Predictions of a model fitted to DFT for possibly hypothetical materials:

Task: estimate the ML-DFT (r2SCAN) result for W2GaN (space group P4/mmm, No. 123).
Answer: reflectivity at 450 nm 54.8 %

Q: What does ML-DFT (r2SCAN) give for Nb12ZnGaAsIr (space group Pm-3, No. 200)?
A: The DOS at EF with SOC is 0.89 per eV per atom.

Task: estimate the ML-DFT (r2SCAN) result for Tm7Zr7TaB32As (space group I-4).
Answer: reflectivity at 650 nm 45.4 %

Task: estimate the ML-HSE06 + SOC result for the Ga0.875In0.125As/Ge0.71875Si0.28125 interface, pseudomorphic on Ge0.9375Sn0.0625(001).
Answer: predicted bandgap of the second layer 0.639 eV

Task: estimate the ML-DFT (r2SCAN) result for AlCu2O2(SbO4) (space group P-31m, No. 162).
Answer: effective mass of holes in the c direction 8.0 m_0

Q: What does ML-DFT (r2SCAN) give for Sn3SiO5 (space group P2_1, No. 4)?
A: The average LO phonon energy is 40.6 meV.

Q: What does ML-DFT (r2SCAN) give for RbAlH4 (space group I4_1/a, No. 88)?
A: The average volume per atom is 16.2 Å³ per atom.

Task: estimate the ML-DFT (r2SCAN) result for PrNi2P2 (space group I4/mmm) (remark: 4f moments left out).
Answer: normalized volume derivative of the magnetic moment, (V/M)(dM/dV) 1.09